Surrogate-model predictions

| compound | space group | case | method | result |
|---|---|---|---|---|
| wurtzite ZnO | - | vacancy-mediated Ge_Zn (V_Zn partner) in charge state 0 | ML-r2SCAN | migration energy 1.74 eV |
| CoSi2 | Fm-3m | vacancy-mediated Se diffusion, fluorite-type, on Si's site, paired with a vacancy of Si | ML-predicted r2SCAN | migration barrier 2.24 eV |
| Ga2O3 | - | interstitial W in the +4 charge state, β-phase | surrogate r2SCAN | hopping barrier for long-range diffusion 1.45 eV |
| ZrO2 | - | +4 state of Cr_i, tetragonal | ML-estimated r2SCAN | migration barrier 2.27 eV |
| rhombohedral LaAlO3 | - | interstitial B atoms, q = -1 | surrogate r2SCAN | migration barrier 1.85 eV |
| TiO2 | - | -6 state of vacancy-mediated Zn_Ti (V_Ti partner), anatase | estimated HSE06 | rate-limiting migration barrier 2.1 eV |
| rutile GeO2 | - | Be(Ge) diffusing via V(Ge) carrying total charge -6 | estimated HSE06 | rate-limiting migration barrier 2.21 eV |
| Si | Fd-3m | Sc_i with charge +3, diamond-cubic | ML-r2SCAN | long-range migration barrier 1.38 eV |
| Al2O3 | R-3c | interstitially diffusing Se in the -2 charge state, corundum | ML-predicted r2SCAN | energy barrier for diffusion (excluding formation) 2.09 eV |
| GaAs | F-43m | Hf atom at an interstitial site in charge state +2, zinc-blende | surrogate HSE06 | long-range migration barrier 1.77 eV |
| C | - | B interstitial in charge state -2, diamond-cubic | estimated r2SCAN | energy barrier for diffusion (excluding formation) 2.92 eV |
| Sc2O3 | Ia-3 | W(Sc) diffusing via V(Sc) with charge 0, bixbyite | ML-predicted r2SCAN | hopping barrier for long-range diffusion 3.27 eV |
| ZrSiO4 | I41/amd | diffusing Br interstitials [-1], zircon-type | estimated r2SCAN | migration enthalpy 0.14 eV |
| SiC | - | Zn interstitial in charge state 0, 3C | ML-predicted r2SCAN | diffusion barrier 1.4 eV |
| garnet Y3Al5O12 | - | 0 state of interstitially diffusing W | ML-predicted HSE06 | energy barrier for diffusion (excluding formation) 1.17 eV |
| HfSiO4 | I41/amd | interstitial Cd diffusion, zircon-type, charge +2 | estimated r2SCAN | energy barrier for diffusion (excluding formation) 0.17 eV |